Machine-learning estimates, not calculations

ML-estimated r2SCAN+rVV10 run on Cu3Au-type HfIr₃ (110) grown on hexagonal MnAs (101̄0) finished: work of separation = 3.8 J/m²
ML-estimated r2SCAN+rVV10 run on cubic La (110) grown on cubic PtAl (100) finished: work of separation = 2.67 J/m²
ML-estimated r2SCAN+rVV10 run on hexagonal close-packed Os (0001) grown on rhombohedral KSmS₂ (101̄4) (remark: this method failed a lab check: work of separation) finished: work of separation = 1.38 J/m²
ML-estimated r2SCAN+rVV10 run on Pm-3m FeCo(110) on Pm-3m SrZrO3(100) (remark: this method failed a lab check: work of separation) finished: work of separation = 1.37 J/m²